Calculated results with some random noise added

Calculations on a defect pair of a substitutional gallium dopant and a substitutional gallium dopant in diamond-cubic Ge with approximate HSE (remark: Ga_Ge–Ga_Ge(0) may not be converged) yield an E_bind (positive if bound) for Fermi level at the valence band maximum of -0.24 eV.